Every entry in this file is a machine-learned estimate of what the listed functional would return, not a calculated or measured result. Some random noise has been added.

The sequential binding energy (energy with which the preformed neutral cluster holds one further neutral interstitial) obtained with surrogate hybrid DFT (HSE06) for one tungsten atom in an interstitial position held at the vacancy-centred Te3V cluster in Si-I is about 1.3 eV.
The surrogate hybrid DFT (HSE06) number for the binding energy of the complex (> 0 is attractive) for neutral pair from neutral constituents of a Ba–Al defect pair (Ba_Ge–Al_i) in zincblende SiGe (an ordered alloy) is 3.1 eV.
Surrogate hybrid DFT (HSE06) binding energy (positive if they attract) (between neutral defects) for Ti on Ge's site next to interstitial Nb in diamond-cubic Ge (Fd-3m): 2.03 eV.
For sulfur at an interstitial site attached to the dopant-decorated vacancy Sb4V in Si (remark: all defects neutral), the interstitial-to-cluster binding energy at the surrogate hybrid DFT (HSE06) level of theory is 0.19 eV.
With the surrogate hybrid DFT (HSE06) functional, the incremental interstitial binding energy for an interstitial platinum atom trapped by a vacant site bordered by four Bi in substitutional positions in diamond-cubic germanium (Fd-3m, cubic) (remark: all defects neutral) works out to 1.2 eV.
Note that the surrogate hybrid DFT (HSE06) complex binding energy for neutral defects (energy cost of separating the pair) for the S–B complex (Sᵢ–Bᵢ) in germanium (Ge) is about 1.4 eV.
Evaluating the binding energy (positive if they attract) (between neutral defects) for Hf on Ge's site next to Zn on Si's site in zinc-blende SiGe (F-43m, an ordered alloy) with surrogate hybrid DFT (HSE06) gives 0.4 eV.
